Predictions of a model fitted to DFT for possibly hypothetical materials.

ML-DFT-r2SCAN run on ScNiAs (space group F-43m, #216), temp. 300 K finished: lattice thermal conductivity in 100 nm grains = 10 W/(m K)
ML-r2SCAN+U run on CaMn2TeO8 (space group P21), at 300 K finished: lattice thermal conductivity in 100 nm grains = 4.0 W/(m K)
ML-DFT-r2SCAN run on CuTa₂O₆ (space group P-31m, #162), temp. 300 K finished: lattice thermal conductivity in 100 nm grains = 3.3 W/(m K)
ML-r2SCAN+rVV10 run on Fr₂TlAs (space group Amm2, #38), temp. 300 K finished: lattice thermal conductivity in 100 nm grains = 0.42 W/(m K)
ML-DFT-r2SCAN run on MgFe₂TeO₆ (space group C2/c, #15), temp. 300 K finished: lattice thermal conductivity in 100 nm grains = 3.8 W/(m K)
ML-r2SCAN+rVV10 run on K₂Si₃Au₂S₈ (space group I-42m, #121), temp. 300 K finished: lattice thermal conductivity in 100 nm grains = 0.5 W/(m K)
ML-r2SCAN+U run on CsMnF₄ (space group P2₁/c, #14), temp. 300 K finished: lattice thermal conductivity in 100 nm grains = 0.9 W/(m K)
ML-DFT-r2SCAN run on B₂GeO₅ (space group C2/c, #15), temp. 300 K finished: lattice thermal conductivity in 100 nm grains = 6 W/(m K)
ML-r2SCAN+U run on Cr₃Fe₂Sn₄Bi₃O₁₆ (space group Pc, #7), temp. 300 K finished: lattice thermal conductivity in 100 nm grains = 2.5 W/(m K)
ML-DFT-r2SCAN run on ZnSb₂ (space group P-1, #2), temp. 300 K finished: lattice thermal conductivity in 100 nm grains = 2.0 W/(m K)
ML-DFT-r2SCAN run on Ba₃Zr₄Zn₉Si₂O₂₄ (space group P2₁, #4), temp. 300 K finished: lattice thermal conductivity in 100 nm grains = 1.3 W/(m K)
ML-DFT-r2SCAN run on TmCrB4 (space group Pbam), at 300 K finished: lattice thermal conductivity in 100 nm grains = 14 W/(m K)
ML-r2SCAN+U+rVV10 run on Cr₂Co₃NiO₁₄ (space group P-1, #2), temp. 300 K finished: lattice thermal conductivity in 100 nm grains = 7 W/(m K)
ML-DFT-r2SCAN run on Rb₂HoScW₄O₁₆ (space group P3, #143), temp. 300 K finished: lattice thermal conductivity in 100 nm grains = 1.1 W/(m K)
ML-r2SCAN+U+rVV10 run on NaBr₃ (space group P-1, #2), temp. 300 K finished: lattice thermal conductivity in 100 nm grains = 0.7 W/(m K)
ML-r2SCAN+rVV10 run on Ag2CdSnTe3O (space group R3), at 300 K finished: lattice thermal conductivity in 100 nm grains = 0.5 W/(m K)